# Estimates from a network trained on simulations for materials that may not exist (not calculations)

With ML-DFT (r2SCAN), we obtain for amorphous Al65Sr22Si13 oxide (remark: a learned potential made the glass) a static relative permittivity ε$_{r}$ of 9.
With ML-DFT (r2SCAN), we obtain for amorphous Si–B–Zr–O (23.1 at.% Si, 6.9 at.% B, 4.5 at.% Zr and 65.5 at.% O) (remark: a learned potential made the glass) a static relative permittivity ε$_{r}$ of 4.8.